Approximate values: calculated results with some random noise added.

Evaluating the valence band offset (In0.625Al0.375As relative to In0.625Ga0.375As0.625P0.375) for Al0.375In0.625As/In0.625Ga0.375As0.625P0.375, strained to InP (001) with approximate HSE06 with spin–orbit coupling gives -0.2 eV.
Based on approximate HSE06 with spin–orbit coupling, the valence band offset (Al0.6875Ga0.3125As0.75P0.25 relative to In0.1875Ga0.8125As0.6875P0.3125) for Al0.6875Ga0.3125As0.75P0.25/In0.1875Ga0.8125As0.6875P0.3125 on GaAs(001) is estimated at about -0.25 eV.
Based on approximate HSE06 with spin–orbit coupling, the valence band offset (GaAs0.8125Sb0.1875 relative to ZnS0.25Se0.4375Te0.3125) for GaSb0.1875As0.8125/ZnS0.25Se0.4375Te0.3125, strained to GaAs (110) is estimated at 0.82 eV.
The short answer is that the approximate HSE06 with spin–orbit coupling valence band offset (GaAs0.5P0.375Sb0.125 relative to Al0.75Ga0.25As) for GaAs0.5P0.375Sb0.125/Ga0.25Al0.75As, strained to GaAs (001) is about 0.5 eV.
System: AlP0.6875As0.3125/AlP0.25As0.75, strained to AlAs0.3125P0.6875 (001); functional: approximate HSE06 with spin–orbit coupling; valence band offset (AlAs0.3125P0.6875 relative to AlAs0.75P0.25): -0.31 eV.
The predicted valence band offset (In0.4375Al0.5Ga0.0625Sb relative to In0.5625Al0.4375Sb) for In0.4375Al0.5Ga0.0625Sb/Al0.4375In0.5625Sb, strained to In0.625Ga0.375Sb (001), using approximate HSE06 with spin–orbit coupling, is -0.17 eV.
The approximate HSE06 with spin–orbit coupling value of the valence band offset (GaP relative to GaAs) for gallium phosphide/gallium arsenide, strained to AlAs0.5P0.5 (001) is -0.50 eV.
The approximate HSE06 with spin–orbit coupling number for the valence band offset (MgSe relative to Zn0.375Cd0.625S0.4375Se0.5625) of magnesium selenide/Zn0.375Cd0.625S0.4375Se0.5625, strained to InP (001) is -0.4 eV.
Entry for Hg0.25Zn0.3125Mg0.4375S0.75Se0.25/Zn0.875Cd0.125S0.6875Te0.3125, strained to ZnSe (001): approximate HSE06 with spin–orbit coupling valence band offset (Hg0.25Zn0.3125Mg0.4375S0.75Se0.25 relative to Zn0.875Cd0.125S0.6875Te0.3125) = about -0.8 eV.
Property: valence band offset (In0.625Ga0.375P relative to In0.125Ga0.875As); system: In0.625Ga0.375P/In0.125Ga0.875As on In0.625Ga0.375P(001); approximate HSE06 with spin–orbit coupling value: about -0.30 eV.
Evaluating the valence band offset (Cd0.625Mg0.375Se relative to CdSe0.8125Te0.1875) for Mg0.375Cd0.625Se/CdTe0.1875Se0.8125, strained to Hg0.5625Cd0.4375Se (001) with approximate HSE06 with spin–orbit coupling gives about -0.60 eV.
Q: What is the approximate dielectric-dependent hybrid with spin–orbit coupling valence band offset (PbSnO3 relative to LaScO3) for lead metastannate/lanthanum scandate, strained to PbSnO3 (001)? A: about 0.7 eV.
The approximate HSE06 with spin–orbit coupling functional places the valence band offset (AlAs0.375Sb0.625 relative to In0.125Al0.875As0.9375Sb0.0625) for AlAs0.375Sb0.625/In0.125Al0.875As0.9375Sb0.0625 on InP(001) at about 0.47 eV.
When In0.625Al0.125Ga0.25As/Ga0.125In0.875P, strained to InP (001) is treated with approximate HSE06 with spin–orbit coupling, the valence band offset (In0.625Al0.125Ga0.25As relative to In0.875Ga0.125P) is 0.43 eV.
If you need the valence band offset (InP relative to Hg0.375Zn0.625Se) for InP/Hg0.375Zn0.625Se on InP(110), approximate HSE06 with spin–orbit coupling gives about 0.00 eV.
The value we adopt for the approximate HSE06 with spin–orbit coupling valence band offset (In0.25Al0.0625Ga0.6875As relative to AlAs0.125P0.875) of In0.25Al0.0625Ga0.6875As/AlP0.875As0.125, strained to GaAs (001) is 0.58 eV.
The approximate HSE06 with spin–orbit coupling value of the valence band offset (In0.125Al0.875As0.375P0.625 relative to In0.375Al0.625As0.25P0.75) for In0.125Al0.875As0.375P0.625/In0.375Al0.625As0.25P0.75, strained to GaAs (110) is about -0.14 eV.
